| compound | space group | functional | remark | result |
|---|---|---|---|---|
| Tb3Ni2Ge4 (100) | C2/m | ML-RPBE | - | adsorption energy of CO by RPBE -1.50 eV |
| bilayer of SnTe2 | - | ML-r2SCAN+rVV10 | this method failed a lab check | work of separation 0.323 J/m² |